ML estimates for known or invented materials:

We ran ML-r²SCAN on Sn2Au2LaBa (space group P-3m1) and found that its plasma frequency is 2.78 eV.

We ran ML-r²SCAN on the (10-10) surface of BaPt2GaAl3O11 (space group P63mc) and found that its ionization energy is 5.31 eV.

We ran ML-r2SCAN+rVV10 on LaZr3Te (space group P21/m) and found that its bulk modulus is 73 GPa.

When Cu2PdNi4 (space group R-3m) is calculated with ML-r²SCAN, the shear modulus is 79 GPa.

When non-crystalline Al-Ba-O (cation ratio Al:Ba = 78:22) is calculated with ML-r2SCAN+rVV10 (remark: a learned potential made the glass), the density is 3.68 g/cm³.

When Cu4LaSr2O8 (space group Cmmm) is calculated with ML-r²SCAN, the formation energy is -1.89 eV/atom.

We ran ML-r2SCAN+rVV10 on 1L HfS2/Nb (100) and found that its unrelaxed work of separation is 2.96 J/m².

When non-crystalline Si-Y-B (33 at.% Y and 29 at.% B, balance Si) is calculated with ML-r²SCAN (remark: a learned potential made the glass), the density is 4.21 g/cm³.